These calculated values have been blurred a little, so none is exact.

Density functional theory with approximate HSE06 puts the (+1/0) charge transition level above the VBM for the (Zn_Al + Zn_Al) complex in AlN at about 0.1 eV.
Property: (-3/-4) charge transition level above the VBM; system: the (Ti_Hf + Sr_Hf) complex in HfZrO4 (Pc, ordered mixed crystal); approximate HSE06 value: about 5.25 eV.
The impurity segregation energy from the bulk for a-Ti0.50Si0.50/Si interface model 10 with Sb_Si in plane 2 (site 2, 4 Si in the first shell), according to approximate r²SCAN (VASP, relaxed, force limit: 0.01, spin orbit: False), is about -0.99 eV.
Property: total energy with the impurity replacing P in the first atomic layer of In0.5Ga0.5P minus that with it at the main interface site; system: As replacing P at the interface between In0.5Al0.5P and the In0.5Ga0.5P(001) substrate (areal density 1.55 × 10¹⁴ cm⁻²); approximate HSE06 value: about 0.02 eV.
Based on approximate HSE06+SOC, the valence-band edge of In0.25Ga0.75As0.625P0.375 above that of Al0.1875Ga0.8125As for the interface of In0.25Ga0.75As0.625P0.375 with Ga0.8125Al0.1875As grown on GaAs(110) is estimated at -0.13 eV.
For reference, the approximate HSE06 (VASP, on a learned potential's structure, coarse mesh) segregation energy normalised per defect for a Σ5(210) Rh grain boundary with B at interstitial site 1 and P at the loose substitutional site is -1.1 eV.
With approximate r²SCAN with hybrid band edges, the valence band offset (barrier for holes) for a Dy2Sr2O5/GaN gate stack (remark: a learned potential made the glass; 4f levels left out) is about 0.4 eV.
Applied to the (S_O + Al_Hf) complex in monoclinic HfO2 (remark: Al_Hf–S_O(+7) has rearranged away from the named sites; the host may rearrange around Al_Hf–S_O(+7); Al_Hf–S_O(+7) may not be converged; a level of Al_Hf–S_O may be missing), approximate HSE06 gives the metastable (+7/+6) charge transition level below the CBM as 5.0 eV.
Entry for Cu as an interstitial at the interface of Ge on Si(111) (1.95×10¹⁴ per cm²) (remark: another sort of site lies lower): approximate r2SCAN E(Ge site, 1st atomic layer of Ge) − E(main interface site) = -0.3 eV.
With the approximate r2SCAN functional, the maximum saddle-point energy of jumps in which the solute moves for Li migration by the vacancy mechanism in ZnSe (F-43m, zinc-blende, on Zn's site, paired with a vacancy of Zn, charge -3) (remark: The guest and the vacancy have formal charges of one sign, so they may repel, and be kept together only by the definition) works out to 0.73 eV.
